Estimates for ideal, clean interfaces

{"compound": "P63/mmc Pm(0001) on Fddd TiSi2(010)", "method": "surrogate r2SCAN+rVV10", "work of separation [J/m²]": 2.74}
{"compound": "P63/mmc CuS(0001) on I-42d CuGaS2(101)", "method": "surrogate r2SCAN+rVV10", "remark": "this method failed a lab check: work of separation", "work of separation [J/m²]": 0.99}